Estimates, from a fitted model

CeH₉C₃, ML-estimated thermal conductivity: 6.4 W/(m K) (RT)
<!-- InSiS3 ML-estimated total thermal conductivity: 0.0150 W/(cm K) -->